Estimated by a model fitted to DFT

At the ML-estimated HSE06 level, substitutional As on the O sublattice next to substitutional Si on the Hf sublattice in monoclinic HfO2 (P21/c) (remark: shallow levels aren't counted) shows a thermodynamic +1/-1 level above the valence band of 2.59 eV.

At the ML-predicted HSE06 level, the nearest-neighbour configuration of the Hf-on-La substitution and the Mn_La substitutional defect in hexagonal La2O3 (P-3m1) shows a binding energy of the complex formed via Hf_La(+1) + Mn_La(+2) → Hf_La–Mn_La(+3) of 0.22 eV.

According to ML-estimated HSE06, a nearest-neighbor pair of a Mn atom at an interstitial site and La in place of one Sn atom in rutile SnO2 has a binding energy for all-neutral constituents of 2.81 eV.

At the ML-predicted HSE06 level, a complex of a potassium interstitial and an oxygen interstitial in zinc-blende GaP shows a binding energy associated with K_i(+1) + O_i(0) → K_i–O_i(+1) of 0.31 eV.

According to ML-predicted HSE06, an As vacancy beside Se on the As site in zinc-blende GaAs has a binding energy (positive if they attract) (between neutral defects) of 1.3 eV.

According to ML-estimated r2SCAN, mobile interstitial W in charge state +1 in ZnS (zinc-blende) has a migration energy of 0.99 eV.

At the ML-estimated r2SCAN level, N on interstitial sites carrying total charge -3 in LaAlO3 (R-3c) (rhombohedral) shows a migration barrier of 1.63 eV.

According to surrogate r2SCAN, vacancy-assisted Au on Si sites (with V_Si) in C54 TiSi2 has a migration barrier of 1.25 eV.

According to surrogate HSE06, the 1NN complex of Zn at a site normally held by Al with C on the As sublattice in cubic AlAs has a binding energy (positive if they attract) (between neutral defects) of -0.5 eV.

According to estimated HSE06, Be on Si's site next to In on C's site in 4H-SiC has an equilibrium binding energy at the valence band's top of 3.42 eV.

According to estimated HSE06, the C interstitial next to Sn substituting for B in hexagonal BN (remark: shallow levels aren't counted) has a E(+1/0) − E_VBM of 2.58 eV.

At the surrogate HSE06 level, interstitial S atoms [+2] in C (Fd-3m) (diamond-cubic) shows a rate-limiting migration barrier of 2.67 eV.